# Machine-learning estimates for known or invented materials (not calculations)

According to ML-r²SCAN with HSE06 band edges, a Si dopant on a Ga site in CdGa₄S₇ (No. 7) (growth conditions most conducive to defect formation) (remark: further charges may be stable) has a defect formation energy at the valence band maximum (q = 0) of 1.5 eV.
At the ML-r²SCAN with HSE06 band edges level, a Hf dopant on a La site in ScLa₃O₆ (No. 148) (growth conditions most conducive to defect formation) (remark: further charges may be stable) shows a defect formation energy at the valence band maximum (q = 0) of 1.6 eV.
At the ML-r²SCAN with HSE06 band edges level, Li on Sr's site in Ba3Sr4O7 (Immm) (in the growth that favours it most) (remark: further charges may be stable) shows a defect formation energy at the valence band maximum (q = 0) of 1.6 eV.
At the ML-r²SCAN+rVV10 with HSE06 band edges level, Ga on Al's site in Ga2AlAs3 (I-4m2) (in the growth that favours it most) (remark: further charges may be stable) shows a defect formation energy at the valence band maximum (q = 0) of 0.0 eV.
At the ML-r²SCAN+rVV10 with HSE06 band edges level, a Zr dopant on a Mg site in Cd₃Mg₂Se₅ (No. 119) (growth conditions most conducive to defect formation) (remark: further charges may be stable) shows a defect formation energy at the valence band maximum (q = 0) of 2.1 eV.
At the ML-r²SCAN with HSE06 band edges level, Gd on Sr's site in Sr2GaGeN (P21/m) (in the growth that favours it most) (remark: further charges may be stable) shows a defect formation energy at the valence band maximum (q = 0) of 0.6 eV.
At the ML-r²SCAN with HSE06 band edges level, a Li dopant on a Mg site in MgBa₂F₆ (No. 14) (growth conditions most conducive to defect formation) (remark: further charges may be stable) shows a defect formation energy at the valence band maximum (q = 0) of 1.6 eV.
According to ML-r²SCAN with HSE06 band edges, a Cl dopant on an O site in NbScO₄ (No. 13) (growth conditions most conducive to defect formation) (remark: further charges may be stable) has a defect formation energy at the valence band maximum (q = 0) of 2.4 eV.
At the ML-r²SCAN with HSE06 band edges level, a Sn dopant on a Ga site in GaN (No. 225) (growth conditions most conducive to defect formation) (remark: further charges may be stable) shows a defect formation energy at the valence band maximum (q = 0) of 1.8 eV.
At the ML-r²SCAN+rVV10 with HSE06 band edges level, a F dopant on a Te site in BeCd₃Te₄ (No. 215) (growth conditions most conducive to defect formation) (remark: further charges may be stable) shows a defect formation energy at the valence band maximum (q = 0) of 2.7 eV.
At the ML-r²SCAN with HSE06 band edges level, a Sb dopant on a N site in VCa₃N₃ (No. 63) (growth conditions most conducive to defect formation) (remark: further charges may be stable) shows a defect formation energy at the valence band maximum (q = 0) of 2.6 eV.
At the ML-r²SCAN with HSE06 band edges level, a N dopant on a Se site in Mg₈Se₇S (No. 216) (growth conditions most conducive to defect formation) (remark: further charges may be stable) shows a defect formation energy at the valence band maximum (q = 0) of 2.6 eV.
At the ML-r²SCAN with HSE06 band edges level, a Zn monovacancy in Zn₂Ge₂AsP₃ (No. 5) (growth conditions most conducive to defect formation) (remark: further charges may be stable) shows a defect formation energy at the valence band maximum (q = 0) of 2.5 eV.
According to ML-r²SCAN with HSE06 band edges, N on O's site in Bi2O3 (P23) (in the growth that favours it most) (remark: further charges may be stable) has a defect formation energy at the valence band maximum (q = 0) of 3.4 eV.
According to ML-r²SCAN+rVV10 with HSE06 band edges, a N dopant on a Se site in HgAg₂GeTeSe₃ (No. 8) (growth conditions most conducive to defect formation) (remark: further charges may be stable) has a defect formation energy at the valence band maximum (q = 0) of 3.2 eV.
At the ML-r²SCAN with HSE06 band edges level, F on O's site in ZrSn2O4 (P42/mbc) (in the growth that favours it most) (remark: further charges may be stable) shows a defect formation energy at the valence band maximum (q = 0) of 1.3 eV.
At the ML-r²SCAN+rVV10 with HSE06 band edges level, a N dopant on an O site in PbOHCl (No. 12) (growth conditions most conducive to defect formation) (remark: further charges may be stable) shows a defect formation energy at the valence band maximum (q = 0) of 3.6 eV.
According to ML-r²SCAN+rVV10 with HSE06 band edges, S vacancy in LiNdS2 (R-3m) (in the growth that favours it most) (remark: further charges may be stable) has a defect formation energy at the valence band maximum (q = 0) of 1.5 eV.
According to ML-r²SCAN with HSE06 band edges, a S monovacancy in Ba₃SiSn₂Se₃S₆ (No. 62) (growth conditions most conducive to defect formation) (remark: further charges may be stable) has a defect formation energy at the valence band maximum (q = 0) of 0.8 eV.
According to ML-r²SCAN with HSE06 band edges, a Mn dopant on a Cu site in NpCuRbS₃ (No. 63) (growth conditions most conducive to defect formation) (remark: further charges may be stable) has a defect formation energy at the valence band maximum (q = 0) of 0.6 eV.
At the ML-r²SCAN+rVV10 with HSE06 band edges level, an Al-on-Ga antisite defect in Al₃GaP₄ (No. 215) (growth conditions most conducive to defect formation) (remark: further charges may be stable) shows a defect formation energy at the valence band maximum (q = 0) of 0.0 eV.
According to ML-r²SCAN with HSE06 band edges, F on O's site in Li5AlO4 (Pbca) (in the growth that favours it most) (remark: further charges may be stable) has a defect formation energy at the valence band maximum (q = 0) of 2.5 eV.
According to ML-r²SCAN+rVV10 with HSE06 band edges, a Ge dopant on a P site in GaLi₃P₂ (No. 64) (growth conditions most conducive to defect formation) (remark: further charges may be stable) has a defect formation energy at the valence band maximum (q = 0) of 1.3 eV.
According to ML-r²SCAN with HSE06 band edges, a S dopant on a N site in Y₃ONSe₂ (No. 12) (growth conditions most conducive to defect formation) (remark: further charges may be stable) has a defect formation energy at the valence band maximum (q = 0) of 1.5 eV.